C16H14 (C2/c) was studied in ML-DFT-r2SCAN, where its electronic permittivity equals 3.01.
rhombohedral silver cobaltite (R-3m) was studied in ML-DFT-HSE06, where its electronic permittivity equals 7.40.
Ba2Al6GeSe7 (Pbca) was studied in ML-DFT-r2SCAN, where its electronic permittivity by r2SCAN equals 6.60.
triclinic silver zinc phosphate (P-1) was studied in ML-DFT-HSE06, where its electronic permittivity equals 2.91.